Calculated results with some random noise added

A complex of Mo in place of one W atom and the W vacancy in 2H-WSe2 was studied in approximate HSE06, where its E_B (neutral) equals 0.2 eV.
Within approximate HSE06, the V_La defect and N at a site normally held by O on neighbouring sites in hexagonal La2O3 in P-3m1 (remark: N_O–v_La(+4) may not be converged; N_O(+4) may not be converged; the host may rearrange around v_La(0)) is found to have a binding energy of the +4 complex of 5.09 eV.
Within approximate HSE06, Ca in place of one Al atom paired with a Hf atom occupying an Al site in alpha-Al2O3 in R-3c is found to have an energy lowering upon pairing, Ca_Al(-1) + Hf_Al(0) → Ca_Al–Hf_Al(-1) of 0.53 eV.
Within approximate HSE06, C in place of one Si atom next to a Mg_Si substitution in 4H-SiC is found to have a +1/0 thermodynamic level (from VBM) of 0.45 eV.
Within approximate HSE06, Al on Ge's site next to Ga on Ge's site in rutile GeO2 is found to have a neutral complex dissociation energy of 0.49 eV.
The O_i defect with In at a site normally held by Ga as its nearest neighbour in β-Ga2O3 was studied in approximate HSE06 (remark: the host may rearrange around In_Ga–O_i(+2)), where its E_C − ε(+2/+1) equals 3.05 eV.
Within approximate HSE06, a complex of O on the N sublattice and an empty N lattice site at nearest-neighbour separation in BN in F-43m (remark: O_N–v_N can rearrange into a lower defect) is found to have a ε(+2/0) above the valence band maximum of 3.2 eV.
The 1NN complex of one Na atom in place of a host Ca atom with O substituting for F in fluorite CaF2 was studied in approximate HSE06 (remark: the host may rearrange around Na_Ca–O_F(0)), where its binding energy in the neutral charge state equals 2.25 eV.